Predictions of a model fitted to DFT for known or invented materials:

| compound | theory | remark | wetting angle θ [degrees] |
|---|---|---|---|
| Ru(0001)/Ta-terminated ε-Fe2N-type Ta2N(10−11) | ML-r²SCAN+rVV10 | this method failed a lab check | 50 |
| Al(111)/zircon-type YVO4(100) | ML-r²SCAN+rVV10 | this method failed a lab check | 103 |
| Na(110) on Ta-ended Ta2N(10−11) (ε-Fe2N structure) | ML-r²SCAN+rVV10 | this method failed a lab check | 0 |
| Co(0001)/TiSi-terminated Mn5Si3-type Ti5Si3(0001) | ML-r²SCAN+rVV10 | this method failed a lab check | 58 |
| Ir(111)/rock salt-type VC(110) | ML-r²SCAN+rVV10 | this method failed a lab check | 40 |
| Ir(001) on MoSi2(001) (molybdenum disilicide structure) | ML-r²SCAN+rVV10 | this method failed a lab check | 53 |
| CuPd(110) on TeO2(100) (paratellurite structure) | ML-r²SCAN+rVV10 | this method failed a lab check | 126 |
| Al(001)/Sc-terminated aluminium diboride-type ScB2(11−21) | ML-r²SCAN+rVV10 | this method failed a lab check | 39 |
| CuAu(101) on VC(001) (rock salt structure) | ML-r²SCAN+rVV10 | this method failed a lab check | 64 |
| Hf(0001)/anti-CdI2-type Ta2C(01−11) | ML-r²SCAN+rVV10 | this method failed a lab check | 14 |
| CuPd(110)/B-terminated aluminium diboride-type HfB2(0001) | ML-r²SCAN+rVV10 | this method failed a lab check | 1 |
| Al(001)/N-terminated ε-Fe2N-type Ta2N(11−21) | ML-r²SCAN+rVV10 | this method failed a lab check | 13 |
| La(111)/TaN(10−10) (tungsten carbide type) | ML-r²SCAN+rVV10 | this method failed a lab check | 0 |
| Cd(0001)/bixbyite-type Y2O3(110) | ML-r²SCAN+rVV10 | this method failed a lab check | 37 |
| Rh(001) on RuB2(110) (ruthenium diboride structure) | ML-r²SCAN+rVV10 | this method failed a lab check | 54 |
| La(111)/rock salt-type LiF(001) | ML-r²SCAN+rVV10 | this method failed a lab check | 127 |